# Properties predicted by machine learning for materials that may not exist (not first-principles results)

According to ML-r²SCAN, a neutral missing nitrogen atom in V$_{12}$CN$_{3}$ (space group C2/c) (N-rich regime) has an E$_{f}$ of 3.83 eV.